Properties predicted by machine learning.

V3N2 (R-3c), (01-12) surface by ML-DFT (PBEsol) → surface energy 2.5 J/m2
hafnium magnesium silicon oxynitride glass (Mg/(Hf+Mg+Si) = 0.17, Si/(Hf+Mg+Si) = 0.14, N/(N+O) = 0.05) by ML-r2SCAN+rVV10 (remark: a learned potential made the glass) → density 7.8 g/cm³
monoclinic YScO₂(O₂) (Cm), phosphorus incorporated on the oxygen sublattice by ML-HSE06 hybrid DFT (remark: further charges may be stable) → transition level above valence band (0/-1) 3.1 eV
MgSeTe (Te fraction 0.0625)/Hg₀.₁₈₇₅Zn₀.₁₂₅Cd₀.₂₅Mg₀.₄₃₇₅S₀.₇₅Se₀.₂₅ heterostructure on a (001) GaAs substrate by ML-HSE06 + spin-orbit coupling (remark: this method failed a lab check) → hole barrier from the first layer into the second 0.2 eV
monoclinic La₂TeO₆ (P2/c), at 300 K by ML-r2SCAN meta-GGA → isotopically pure lattice thermal conductivity 4 W/(m K)
(1110)-oriented tetragonal CaRuIrSi₂ surface (I-4m2) by ML-r2SCAN meta-GGA → work function 3.9 eV
In5Ga2Bi5 (C2/m), (100) surface by ML-RPBE → adsorption energy of OH by RPBE 0.2 eV
orthorhombic Na₂AuP (Cmcm) by an ML model of an optimally tuned hybrid with spin-orbit coupling → estimated band gap 0.9 eV
CaBi2 on AlN(0001) by ML-r2SCAN with HSE06 band edges (remark: this method failed a lab check) → electron barrier 2.2 eV
monolayer PtS2 on AuIn2(111) by ML-r2SCAN+rVV10 → unrelaxed work of separation 0.6 J/m²
triclinic La₂Te₅O₁₃ (P-1) by ML-r2SCAN+rVV10 → hole mass 3.2 m_e
Nb2Zn3Ni3Rh2 (P-3m1) by ML-r2SCAN meta-GGA → formation energy -0.3 eV/atom
cubic Ca₇ZnTe₈ (F-43m), migration of the tellurium interstitial, path: the easiest by ML-r2SCAN+rVV10 on a learned potential's paths → migration barrier 0.4 eV
MgV3As3O16 (R-3m) by ML-HSE06 hybrid DFT → estimated band gap 3.8 eV
(010)-oriented orthorhombic TaRh₆Ga₅ surface (Cmmm) by ML-r2SCAN meta-GGA → surface energy 1.4 J/m2
TiB2 on Si(111), with segregated Ga by ML-r2SCAN meta-GGA → interface energy 1.9 J/m²